Estimates for ideal, clean interfaces

crystal, method, remark, result
Na(110) on ReB2(11−20) (rhenium diboride structure), ML-predicted r²SCAN+rVV10, "this method has passed no lab check, and failed one on pairs that react", ideal work of separation (W_sep) 1.83 J m-2
Pnma YScO3(100)/Fm-3m Mg2Ge(110) interface, ML-predicted r²SCAN+rVV10, -, separation work 1.28 J m-2
Pa-3 RuSe2(100)/P-4m2 InGaAs2(100) [zincblende (110)] interface, ML-predicted r²SCAN+rVV10, -, separation work 1.07 J m-2
Pnnm PtGe2(110)/Fm-3m Ba2MgWO6(110) interface, ML-predicted r²SCAN+rVV10, this method failed a lab check: work of separation, separation work 1.47 J m-2